Properties predicted by machine learning for materials that may not exist (not calculations).

* lithium deposited on β-Ga2O3(100): ML-r2SCAN specific interface energy γi -6.17 J/m2
* CaSn3 on ZnO(0001): ML-r2SCAN specific interface energy γi -1.35 J/m2
* Hf2Si on GaP(001): ML-r2SCAN specific interface energy γi 0.45 J/m2
* hafnium digermanide deposited on zinc telluride (110): ML-r2SCAN specific interface energy γi 0.69 J/m2
* MgAg deposited on InGaP2(001): ML-r2SCAN specific interface energy γi 0.29 J/m2
* Nb5Sb4 on SiGe(110): ML-r2SCAN specific interface energy γi 0.91 J/m2
* Zr3Si2 deposited on 3C-SiC(100): ML-r2SCAN specific interface energy γi 1.97 J/m2
* CaGe deposited on InGaP2(110): ML-r2SCAN specific interface energy γi -0.25 J/m2
* scandium deposited on gallium nitride (10-10): ML-r2SCAN specific interface energy γi -4.48 J/m2
* RhSn2 deposited on cadmium sulfide (10-10): ML-r2SCAN specific interface energy γi 0.81 J/m2
* Hf2Cu deposited on CdZnTe2(001): ML-r2SCAN specific interface energy γi 0.29 J/m2
* Ti2AlC on AlGaN2(10-10): ML-r2SCAN specific interface energy γi -1.28 J/m2
* platinum monogermanide deposited on c-BN(110): ML-r2SCAN specific interface energy γi 3.85 J/m2
* HfNi2Si2 deposited on AlGaAs2(001): ML-r2SCAN specific interface energy γi 1.07 J/m2
* ZrCr2 deposited on 3C-SiC(110): ML-r2SCAN specific interface energy γi 1.53 J/m2
* Rh3Te2 deposited on cadmium sulfide (10-10): ML-r2SCAN specific interface energy γi 0.59 J/m2
* Ni3Sn4 deposited on InAlP2(001): ML-r2SCAN specific interface energy γi 0.82 J/m2
* CaAg deposited on c-BN(110): ML-r2SCAN specific interface energy γi 2.90 J/m2
* ScIr deposited on silicon(111): ML-r2SCAN specific interface energy γi 0.40 J/m2
* TiCu on ZnO(0001): ML-r2SCAN specific interface energy γi -3.43 J/m2
* Y5Sn3 deposited on zinc sulfide (110): ML-r2SCAN specific interface energy γi -1.53 J/m2
* RuZn3 deposited on cadmium selenide (000-1): ML-r2SCAN specific interface energy γi 0.61 J/m2
* lanthanum diantimonide deposited on gallium nitride (10-10): ML-r2SCAN specific interface energy γi 0.97 J/m2
* osmium diboride deposited on silicon(100), with In segregated at the interface: ML-r2SCAN specific interface energy γi 1.37 J/m2